Estimated by a model fitted to DFT

F-43m NbFeSb(110) on Pnma SrSnO3(001) / surrogate r²SCAN+rVV10 / work of separation: 2.3 J/m²
I4/mmm Ba2SnO4(001) on I-4 Cu2ZnSnSe4(100) / surrogate r²SCAN+rVV10 / work of separation: 0.3 J/m²